Estimated by a model fitted to DFT

We ran ML-predicted HSE06 on a complex of the Se-on-O substitution and a single B atom replacing Hf at nearest-neighbour separation in monoclinic HfO2 (remark: shallow levels aren't counted) and found that its charge transition level (+7/+5) below the conduction band minimum is 5.25 eV.
When substitutional C on the O sublattice next to Ti on the Mg site in rock-salt MgO is calculated with ML-estimated HSE06 (remark: shallow levels aren't counted), the E_C − ε(+1/0) is 3.68 eV.
When Ba occupying one W site with one Zr atom in place of a host W atom as its nearest neighbour in 2H-WS2 is calculated with ML-predicted HSE06 (remark: shallow levels aren't counted), the transition level below conduction band (-2/-3) is 0.16 eV.
When I on O's site next to interstitial Sc in bixbyite Sc2O3 is calculated with ML-HSE06 (remark: shallow levels aren't counted), the ε(+4/+3) measured down from the conduction band edge is 1.8 eV.
When the Be_Si substitutional defect as a nearest neighbour of substitutional Ga on the Si site in silicon is calculated with ML-HSE06 (remark: shallow levels aren't counted), the -2/-3 level below the conduction band minimum is 0.19 eV.
When an Au atom occupying a Si site next to interstitial Fe in 4H-SiC is calculated with ML-predicted HSE06 (remark: shallow levels aren't counted), the distance of the -1/-2 level below the conduction band is 0.55 eV.
When the N_O-Si_O complex in crystalline InGaZnO4, with Ga and Zn ordered in rows is calculated with surrogate HSE06 (remark: shallow levels aren't counted), the +5/+3 level below the conduction band minimum is 1.85 eV.
When a nearest-neighbor pair of Ca at a Zn site and a Be atom occupying a Zn site in zinc-blende ZnS (space group F-43m) is calculated with ML-estimated HSE06 (remark: shallow levels aren't counted), the +1/0 transition level relative to the CBM (downward) is 3.21 eV.
When the Cd_Ge-Zr_Ge pair in hexagonal GeO2 is calculated with ML-predicted HSE06 (remark: shallow levels aren't counted), the transition level below conduction band (-1/-2) is 2.68 eV.
When a complex of sulfur substituting for oxygen and interstitial copper in beta-Ga2O3 is calculated with surrogate HSE06 (remark: shallow levels aren't counted), the ε(+6/+4) measured down from the conduction band edge is 3.46 eV.
We ran ML-estimated HSE06 on a complex of substitutional Al on the C sublattice and an extra, interstitial O atom in diamond (remark: shallow levels aren't counted) and found that its charge transition level (-1/-3) below the conduction band minimum is 0.62 eV.
We ran surrogate HSE06 on one Ni atom in an interstitial position and Ni at a site normally held by Be side by side in wurtzite BeO (remark: shallow levels aren't counted) and found that its charge transition level (-2/-4) below the conduction band minimum is 0.42 eV.